FrAsSeO6 (Imma, orthorhombic) was studied in ML-r²SCAN, where its estimated band gap equals 0.78 eV.